All values below are estimates from a machine-learned model of what the named method would give, not calculations or measurements. Some random noise has been added.

As for a defect pair of substitutional boron and zinc at an interstitial site in diamond-cubic Ge, the E_b (neutral defects, energy released on pairing) with ML-HSE06 comes out at about 1.0 eV.
Question: For C on B's site next to interstitial Na in h-BN (P63/mmc), what is the binding energy of the complex (positive if bound) for neutral pair from neutral constituents in ML-HSE06? Answer: 1.76 eV.
Based on ML-r2SCAN, the bulk-to-interface transfer energy (dopant energy at the best interface site minus that in the semiconductor) for an interstitial Sc atom located at the Si(001)/Zr2Ag boundary (remark: an idealized interface) is estimated at -2.7 eV.
With exchange and correlation described by ML-HSE06, the E_bind (neutral defects, positive means attraction) for Ga on Si's site next to interstitial Au in diamond cubic Si (Fd-3m) is 0.5 eV.
With ML-HSE06, the binding energy (positive if they attract) (between neutral defects) for N on O's site next to N on O's site in alpha-SnO (P4/nmm) is about 0.32 eV.
Modelling Y replacing Mg adjacent to Na replacing Mg in B1 MgO with ML-HSE06, one finds that the binding energy (positive if they attract) (between neutral defects) is 5.69 eV.
System: CaF2(111) coated with Cr(110), with 7.9e14 atoms/cm² of C at the boundary (remark: not checked against measurements); functional: ML-r2SCAN; interfacial work of separation: 0.3 J/m^2.
The ML-HSE06 value of the vacancy-dopant cluster binding energy (amount by which the neutral cluster lies below all its isolated neutral parts) for a cluster of one B and two Sb substituted next to a vacancy in germanium is 3.0 eV.
ML-HSE06 | a vacancy on the Sb sublattice paired with Ga-site Ru in GaSb-I | complex binding energy for neutral defects (energy released on pairing) | 1.8 eV
Property: pairing energy for neutral defects (positive = bound); system: a vacancy of B next to Sb on N's site in h-BN (P63/mmc); ML-HSE06 value: about 7.9 eV.
